1. Zr2N(100) surface in I41/amd: ML-RPBE CO adsorption energy (RPBE) -3.37 eV